Properties predicted by machine learning for materials that may not exist.

When LaHf4GaIr2 intermetallic (P-3m1, #164) is calculated with ML-DFT-r2SCAN, the crystallographic density Dx is 12.7 g/cm3.

We ran ML-r2SCAN+U on NH4MnF3 (Pnma) and found that its crystallographic density Dx is 2.62 g/cm3.